Pb-doped Au at 900 K by ML-r2SCAN meta-GGA -> grain-boundary segregation free energy ΔG$_{seg}$ -0.44 eV